crystal & symmetry & case & theory & result \\
\hline
Cmc2$_1$ Al$_4$CO$_4$(010) grown on P2$_1$/c SrBiO$_3$(011) & - & - & ML-r²SCAN+rVV10 & shortest interfacial contact distance 1.79 Å \\
R3c Ag$_3$AsS$_3$(11$\bar{2}$0)/Pnnm RuSb$_2$(010) interface & - & - & ML-r²SCAN+rVV10 with HSE06 band edges & conduction-band offset (Ag$_3$AsS$_3$ minus RuSb$_2$) 1.16 eV \\
Sr2Mn(BO3)2 & C2/m & (20-3) surface, from the bulk band edges & ML-HSE06 hybrid DFT & electron affinity χ 0.50 eV \\
C8H14BeN4O6 & Cm & - & ML-r²SCAN+rVV10 shifted to the HSE06 gap & ideal solar conversion efficiency of a 0.5 micron thick PV cell without phonon-assisted absorption 0.0 % \\
B$_3$NiW$_4$ & P$\bar{6}$m2 & - & ML-r2SCAN meta-GGA & calculated density 15.6 g/cc \\
BaMgSe$_3$Sr & Pnma & - & ML-r²SCAN+rVV10 & conduction-band effective mass along c 0.78 m_0 \\
B$_2$Mo$_7$ & P2$_1$/m & - & ML-r2SCAN meta-GGA & DOS(E$_F$) 0.523 per eV per atom \\
AgAu$_3$Ga$_4$Sr$_2$ & P$\bar{4}$m2 & - & ML-r2SCAN meta-GGA & DOS(E$_F$) 0.430 per eV per atom \\